Estimates for ideal, clean interfaces

Si (100) (Fd3̄m) deposited on BeTe (110) (F4̄3m) by ML-estimated r2SCAN+rVV10 => work of separation 1.04 J/m²
Sr₂TiO₄ (110) (I4/mmm) deposited on AgAlSe₂ (110) (I4̄2d) by ML-estimated r2SCAN+rVV10 => work of separation 0.64 J/m²
C2/c Cu6Sn5(100) on Pm-3m KMgH3(110) by ML-estimated r2SCAN+rVV10 (remark: this method failed a lab check: work of separation) => work of separation 0.86 J/m²
Pm-3m SrMg(110) on F-43m BeTe(110) by ML-estimated r2SCAN+rVV10 (remark: this method failed a lab check: work of separation) => work of separation 1.06 J/m²
I4/mcm Fe2B(101) on C2/c LaNbO4(110) by ML-estimated r2SCAN+rVV10 (remark: this method failed a lab check: work of separation) => work of separation 1.07 J/m²
TiB (001) (Pnma) deposited on Pt (110) (Fm3̄m) by ML-estimated r2SCAN+rVV10 => work of separation 5.51 J/m²
Ti₃AlC₂ (0001) (P6₃/mmc) deposited on K₃OI (100) (Pm3̄m) by ML-estimated r2SCAN+rVV10 (remark: this method failed a lab check: work of separation) => work of separation 2.32 J/m²
Ta₄AlC₃ (0001) (P6₃/mmc) deposited on InSb (110) (F4̄3m) by ML-estimated r2SCAN+rVV10 (remark: this method failed a lab check: work of separation) => work of separation 2.3 J/m²
Pm (0001) (P6₃/mmc) deposited on ZrB₂ (101̄1) (P6/mmm) by ML-estimated r2SCAN+rVV10 => work of separation 2.88 J/m²
Au (001) coating on LiGaO₂ (100) by ML-estimated r2SCAN+rVV10 (remark: this method failed a lab check: a work of adhesion's change between two substrates) => work of separation 1.37 J/m²
I41/amd YSi2(103) on Pm-3m VRh3(100) by ML-estimated r2SCAN+rVV10 => work of separation 4.57 J/m²
4H SiC (0001)A deposited on RbLaO₂ (0001) (R3̄m) by ML-estimated r2SCAN+rVV10 => work of separation 0.39 J/m²
Pm-3m LaZn(100) on Fm-3m AgCl(100) by ML-estimated r2SCAN+rVV10 (remark: this method failed a lab check: work of separation) => work of separation 1.96 J/m²
Ni (111) (Fm3̄m) deposited on Co₂B (101) (I4/mcm) by ML-estimated r2SCAN+rVV10 => work of separation 3.73 J/m²
Pb (111) coating on Ti₂N (101) by ML-estimated r2SCAN+rVV10 (remark: this method has passed no lab check, and failed one on pairs that react) => work of separation 1.99 J/m²
Y₂BiO₂ (001) (I4/mmm) deposited on TaSb₂ (101̄) (C2/m) by ML-estimated r2SCAN+rVV10 => work of separation 2.55 J/m²